At the ML model of a learned potential level, amorphous AlGeAsSe (atomic ratio Al:Ge:As:Se = 16:9:41:34) shows a density of 4.27 g/cm³.